Ba3SiAg3GeF12 (space group P3m1)
functional: ML-r²SCAN
plasma frequency ωp: 1.80 eV

YBi2O4F (space group Cmmm), temperature: 300 K
functional: ML-r²SCAN
monoisotopic lattice thermal conductivity: 5.4 W/mK

monolayer WSSe (S side down) on PdTe2
functional: ML-r²SCAN+rVV10 with HSE06 band edges
remark: this method failed a lab check
electron Schottky barrier: 0.77 eV

Li3(PO4)2·8H2O (space group C2/m)
functional: ML-r²SCAN+rVV10
me*: 4.1 m0

Pt3Sn(111)/HfSi2(101) interface
functional: ML-r²SCAN+rVV10
remark: this method failed a lab check
separation work: 3.32 J m⁻²

amorphous Si28.4La6.3Sc2.2O50.5N12.6
functional: ML-HSE06
remark: a learned potential made the glass
predicted electronic band gap taking tail states into account: 4.67 eV

NaSi5As2 (space group C2/m), (100) face, from the bulk band edges
functional: ML-HSE06
E_vac − E_VBM: 3.89 eV

Ni2RhZn4 (space group I4/mmm)
functional: ML-GGA-PBEsol
intrinsic resistivity at 300 K: 8.7 micro-ohm cm

amorphous Si32.5Ca3.5Ba3.1O39.6N21.3
functional: ML-r²SCAN
remark: a learned potential made the glass
static dielectric constant ε0: 7.40

Pnma Ni2Ge(101) on R-3m KSmS2(0001)
functional: ML-r²SCAN+rVV10 with HSE06 band edges
remark: this method failed a lab check; 4f levels left out
electron Schottky barrier: 2.87 eV

Ba20SiAs3S16 (space group P-42m)
functional: ML-r²SCAN
intrinsic resistivity at 300 K: 106 micro-ohm cm

Sc2Mo (space group C2/m)
functional: ML-r²SCAN
predicted band gap: 0.00 eV

SrLu2Ti2Si4O16 (space group C2/c)
functional: ML-r²SCAN
static dielectric constant ε0: 13.3

Ba2Cu4AuGe3 (space group P-4m2)
functional: ML-r²SCAN
plasma frequency ωp: 3.94 eV

Cu3Au(111)/rutile-type SiO2(100) interface
functional: ML-r²SCAN+rVV10
remark: this method failed a lab check
separation work: 0.36 J m⁻²

YRh2Hg (space group P4/mmm), (210) face
functional: ML-r²SCAN+rVV10
WF: 3.90 eV

CuAlTe2(001) deposited on KTbS2(10-14)
functional: ML-r²SCAN+rVV10
remark: this method failed a lab check
ideal work of separation (W_sep): 0.22 J m⁻²

KNaAs3 (space group Fmmm)
functional: ML-HSE06
high-frequency dielectric constant: 7.63

magnesium tungsten oxide (space group P2/c), substitutional Sc on the Mg site (ScMg), at the allowed chemical potentials that minimize its formation energy
functional: ML-r²SCAN with HSE06 band edges
remark: further charges may be stable
defect formation energy E^f for a mid-gap Fermi level: -0.98 eV

monolayer MoSe2 on Pb(111)
functional: ML-r²SCAN+rVV10 with HSE06 band edges
remark: this method failed a lab check
electron Schottky barrier: 0.48 eV

Ni5Ga3 on 4H-SiC(0001)
functional: ML-r²SCAN with HSE06 band edges
remark: this method failed a lab check
electron Schottky barrier: 1.36 eV

Ti2AlN(0001) deposited on BaCu4S3(010)
functional: ML-r²SCAN+rVV10
remark: this method failed a lab check
ideal work of separation (W_sep): 2.32 J m⁻²

Be3Zn9Te8SO3 (space group P21212)
functional: ML-r²SCAN+rVV10
enthalpy of formation: -0.92 eV atom⁻¹

Cs2AgSbO4 (space group P4/mmm), (110) surface
functional: ML-r²SCAN
γ_surf: 0.42 J m⁻²